Within ML-r²SCAN+rVV10, Y0.96Zr0.04O1.52 glass (remark: a learned potential made the glass) is found to have a density of 5.10 g/cm3.